Surrogate-model predictions for materials that may not exist (not simulated directly):

melt-quenched amorphous 63.7Al2O3-13.3Ta2O5-23SrO (mol%) by ML-r2SCAN+rVV10 (remark: a learned potential made the glass) => Young's modulus 119 GPa
hexagonal Pb3Ti10Zr3O2 (space group P63/mcm) by ML-r2SCAN (remark: without LO-TO splitting) => highest zone-center phonon 451 cm⁻¹
Ce(001) on ThO2(110) (fluorite structure) by ML-r2SCAN+rVV10 with HSE06 band edges => electron barrier 1.63 eV
triclinic Bi2Pa2MgCaO12 (space group P1) by ML-r2SCAN => shear modulus 57 GPa
monoclinic KSbTe2 (space group C2/c), V_Te center, growth conditions giving the lowest defect formation energy by ML-r2SCAN with HSE06 band edges (remark: further charges may be stable) => formation energy with Fermi level in mid gap 1.06 eV
Hf4AuIn (space group P4/mmm) by ML-r2SCAN => formation energy -0.34 eV per atom
amorphous Mg48Si28Nb24 oxynitride with 19% N by ML-r2SCAN+rVV10 (remark: a learned potential made the glass) => formation energy -2.61 eV/atom
La2CuGaSe5 (space group Cmc21), Se vacancy, in the growth that favours it most by ML-r2SCAN+rVV10 with HSE06 band edges (remark: further charges may be stable) => formation energy with Fermi level in mid gap 1.47 eV
monoclinic K3BP2 (space group P21/c), B_P center by ML-r2SCAN with HSE06 band edges (remark: further charges may be stable) => transition level above valence band (+1/0) 0.16 eV
hexagonal Y12Sc4Cu6NaO36 (space group P6/m) by ML-r2SCAN => bulk modulus 166 GPa
melt-quenched amorphous 82GeO2-18SiO2 (mol%) by ML-r2SCAN+rVV10 (remark: a learned potential made the glass) => formation energy -1.94 eV/atom
CaInCs2S6 (space group C2/c) by ML-HSE06 => predicted band gap 2.22 eV